Surrogate-model predictions

We ran estimated r2SCAN+rVV10 on a film of cubic HfRu(110) on tetragonal niobium arsenide (001) and found that its work of separation is 4.26 J/m². When a film of cubic ZrRu(110) on cubic ScRh3(100) is calculated with estimated r2SCAN+rVV10, the work of separation is 4.72 J/m². When a film of hexagonal strontium(10-11) on hexagonal lead iodide (0001) [4H polytype] is calculated with estimated r2SCAN+rVV10 (remark: this method failed a lab check: work of separation), the work of separation is 1.15 J/m². We ran estimated r2SCAN+rVV10 on a platinum(111)/Co2Si-structured dinickel silicide (101) stack (remark: this method has passed no lab check, and failed one on pairs that react) and found that its work of separation is 4.2 J/m². When a film of cubic ScRh3(100) on cubic Ti3AlN(100) is calculated with estimated r2SCAN+rVV10, the work of separation is 4.8 J/m². When P63/mmc MoSe2(0001) on Fm-3m CaSe(100) is calculated with estimated r2SCAN+rVV10, the work of separation is 0.34 J/m². We ran estimated r2SCAN+rVV10 on R-3 ZnSnF6(01-12) on I4/mmm RbAgO(110) and found that its work of separation is 0.56 J/m². When a film of cubic yttrium dodecaboride (110) on cubic YIr2(110) is calculated with estimated r2SCAN+rVV10, the work of separation is 4.68 J/m².